Machine-learning estimates, not calculations

1. tetragonal germanium dioxide (GeO2) (space group P4_2/mnm), migration of the Be interstitial, rutile, charge state +2: ML-estimated r2SCAN meta-GGA migration barrier 0.63 eV
2. ZrO2 (space group P42/nmc), Pd migration by the interstitial mechanism, tetragonal, charge +2: estimated r2SCAN meta-GGA migration barrier 2.23 eV